Machine-learning estimates, not calculations

According to ML-estimated HSE06, a single S atom replacing O and Y substituting for Zn on neighbouring sites in wurtzite ZnO has a binding energy of the pair in charge state +1 of -0.18 eV.